Surrogate-model predictions

| Compound | Symmetry | System | Theory | Binding energy (positive if they attract) (Se_O(0) + Ta_Hf(0) → Se_O–Ta_Hf(0)) [eV] |
|---|---|---|---|---|
| monoclinic HfO2 | P21/c | Se on O's site next to Ta on Hf's site | surrogate HSE06 | 0.4 |